Machine-learning estimates, not calculations

We ran ML-predicted r²SCAN+rVV10 on orthorhombic Nb$_5$B$_6$(010) on top of orthorhombic Te$_2$SO$_7$(010) (remark: this method failed a lab check: work of separation) and found that its work of separation (WoS) is 1.07 J/m².